Machine-learning estimates, not calculations

We ran surrogate HSE06 on the P_Hf-V_Hf pair in HfZrO4 in Pc (an ordered alloy) (remark: shallow levels aren't counted) and found that its -3/-5 level, VBM-referenced is 4.96 eV.
We ran surrogate HSE06 on a single N vacancy paired with the Hf_Si substitutional defect at nearest-neighbour distance in β-Si3N4 in P63/m and found that its binding energy, neutral complex from neutral partners is 1.78 eV.
When P on interstitial sites [+1] in zinc-blende ZnSe is calculated with estimated r2SCAN, the hopping barrier for long-range diffusion is 0.73 eV.
We ran ML-estimated r2SCAN on Ag(i)(+2) in Ge (diamond-cubic) and found that its migration barrier is 0.39 eV.
When a nearest-neighbor pair of the Mo vacancy and a Ga atom occupying a S site in bulk 2H-MoS2 is calculated with ML-predicted HSE06, the fixed-charge binding energy (q = -2) is 2.15 eV.
When the N_i defect with a single O atom replacing As as its nearest neighbour in zinc-blende GaAs in F-43m is calculated with surrogate HSE06, the pair binding energy (O_As(+1) + N_i(-1) → O_As–N_i(0)) is 1.74 eV.
When a complex of Sc occupying one Ga site and Na at a site normally held by Ga at nearest-neighbour separation in InGaZnO4 in P2/m (an ordered alloy) is calculated with estimated HSE06 (remark: shallow levels aren't counted), the transition level above valence band (0/-1) is 0.8 eV.
When the La_Si-Cr_i complex in 4H-SiC is calculated with surrogate HSE06, the energy gain upon La_Si(0) + Cr_i(+1) → La_Si–Cr_i(+1) is 1.75 eV.
When As migration by the vacancy mechanism in ZrO2 in P21/c (monoclinic, on O's site, paired with a vacancy of O, charge -1) is calculated with surrogate r2SCAN, the kinetic barrier to long-range diffusion is 3.05 eV.
We ran ML-HSE06 on a V_Ge vacancy beside a C atom occupying an O site in quartz-type GeO2 (remark: shallow levels aren't counted) and found that its +2/+1 ionization level above the VBM is 2.72 eV.
We ran ML-HSE06 on interstitial beryllium beside an extra, interstitial beryllium atom in wurtzite GaN in P63mc and found that its energy lowering upon pairing, Be_i(+2) + Be_i(+2) → Be_i–Be_i(+4) is -1.53 eV.
We ran ML-HSE06 on Ga-site Sb next to the vanadium interstitial in monoclinic gallium oxide and found that its binding energy Eb (positive = bound) for (Sb_Ga-vanadium_i) (q = 0) formed from Sb_Ga (q = 0) + vanadium_i (q = 0) is 0.54 eV.